Estimated by a model fitted to DFT

cubic BN, nearest-neighbor pair of sulfur substituting for nitrogen and a calcium atom occupying a boron site by ML-estimated HSE06 (remark: shallow levels aren't counted) => location of ε(+2/+1) above the valence band edge 0.17 eV
rutile GeO2 (space group P42/mnm), nearest-neighbour pair of the Al-on-Ge substitution and one C atom in an interstitial position by ML-HSE06 (remark: shallow levels aren't counted) => (0/-1) level measured from the valence band maximum 3.47 eV
rhombohedral perovskite LaAlO3, cadmium on the lanthanum site next to indium substituting for lanthanum by ML-estimated HSE06 (remark: shallow levels aren't counted) => ε(+1/0) above the valence band maximum 0.41 eV
hexagonal La2O3, C on La's site next to Mn on La's site by ML-predicted HSE06 (remark: shallow levels aren't counted) => transition level above valence band (+2/+1) 1.59 eV